A fitted model's guesses for materials that may not exist (not calculations).

With ML-r2SCAN+D3, we obtain for amorphous As21Ge11Si5Se41Te22 (remark: a learned potential made the glass) a per-atom formation energy of -0.06 eV/atom.
With ML-r2SCAN+D3, we obtain for a-Ga₀.₂₂As₀.₁₄Se₀.₆₄ (remark: a learned potential made the glass) a per-atom formation energy of -0.31 eV/atom.
Calculations on a-AlSiOxNy (Al:Si = 67:33, O:N = 83:17) with ML-DFT (r2SCAN) (remark: a learned potential made the glass) yield a per-atom formation energy of -2.69 eV/atom.
Calculations on amorphous Y51As31Ta18 oxynitride with 34% N with ML-DFT (r2SCAN) (remark: a learned potential made the glass) yield a per-atom formation energy of -2.43 eV/atom.
Calculations on a-TeScOxNy (Te:Sc = 76:24, O:N = 66:34) with ML-DFT (r2SCAN) (remark: a learned potential made the glass) yield a per-atom formation energy of -1.38 eV/atom.
Calculations on a-Si₀.₈₃Zn₀.₁₇O₁.₈₃ with ML-DFT (r2SCAN) (remark: a learned potential made the glass) yield a per-atom formation energy of -2.79 eV/atom.
With ML-DFT (r2SCAN), we obtain for a-Sr₀.₅₉Si₀.₃₃La₀.₀₈O₁.₃₇ (remark: a learned potential made the glass) a per-atom formation energy of -3.21 eV/atom.
With ML-r2SCAN+D3, we obtain for a-As₀.₈₈Sb₀.₁₂ (remark: a learned potential made the glass) a per-atom formation energy of 0.04 eV/atom.
Calculations on a-Al₀.₆₂Si₀.₂₉Sr₀.₀₉O₁.₆ with ML-DFT (r2SCAN) (remark: a learned potential made the glass) yield a per-atom formation energy of -3.10 eV/atom.
With ML-DFT (r2SCAN), we obtain for a-Si₀.₅₆La₀.₃Y₀.₀₇Sc₀.₀₇O₁.₇₈ (remark: a learned potential made the glass) a per-atom formation energy of -3.30 eV/atom.
With ML-DFT (r2SCAN), we obtain for a-LaSiAlOxNy (La:Si:Al = 68:23:9, O:N = 92:8) (remark: a learned potential made the glass) a per-atom formation energy of -3.30 eV/atom.
With ML-DFT (r2SCAN), we obtain for amorphous Sb93Sr7 oxynitride with 29% N (remark: a learned potential made the glass) a per-atom formation energy of -1.31 eV/atom.
With ML-r2SCAN+D3, we obtain for a-As₀.₂₈Sb₀.₁₆Te₀.₁₂S₀.₄₄ (remark: a learned potential made the glass) a per-atom formation energy of -0.06 eV/atom.
With ML-r2SCAN+D3, we obtain for a-Si₀.₀₉Sb₀.₁₈Te₀.₇₃ (remark: a learned potential made the glass) a per-atom formation energy of 0.04 eV/atom.
Calculations on a-Ge₀.₀₈As₀.₂₃Sb₀.₁₁S₀.₅₈ with ML-r2SCAN+D3 (remark: a learned potential made the glass) yield a per-atom formation energy of -0.14 eV/atom.
Calculations on a-Sb₀.₂Te₀.₀₅Se₀.₇₅ with ML-r2SCAN+D3 (remark: a learned potential made the glass) yield a per-atom formation energy of -0.02 eV/atom.